cubic ZnTe(111)A deposited on tetragonal Pd₄Se(001) was studied in ML-r²SCAN+rVV10 (remark: this method failed a lab check), where its work of separation per unit area equals 2.24 J m-2.
Pm-3m LaAlO3(110) on Ibam SiS2(010) was studied in ML-r²SCAN+rVV10 (remark: this method failed a lab check), where its work of separation per unit area equals 0.30 J m-2.
Fd-3m ZrW2(111) on P63/mmc AuSn(0001) was studied in ML-r²SCAN+rVV10 (remark: this method failed a lab check), where its work of separation per unit area equals 3.94 J m-2.
Within ML-r²SCAN+rVV10, cubic Li₂O(111) deposited on tetragonal LaOF(100) (remark: this method failed a lab check) is found to have a work of separation per unit area of 0.88 J m-2.
Within ML-r²SCAN+rVV10, cubic BaZrO₃(100) deposited on orthorhombic HfSi₂(010) (remark: this method failed a lab check) is found to have a work of separation per unit area of 1.97 J m-2.
Within ML-r²SCAN+rVV10, orthorhombic CoB(001) deposited on tetragonal InGaP₂(001) [zincblende (100)] (remark: this method failed a lab check) is found to have a work of separation per unit area of 2.25 J m-2.
Within ML-r²SCAN+rVV10, cubic CuI(110) deposited on hexagonal CdS(101̄0) (remark: this method failed a lab check) is found to have a work of separation per unit area of 0.40 J m-2.
cubic La₂Zr₂O₇(110) deposited on cubic Sr₃BiN(110) was studied in ML-r²SCAN+rVV10 (remark: this method failed a lab check), where its work of separation per unit area equals 0.86 J m-2.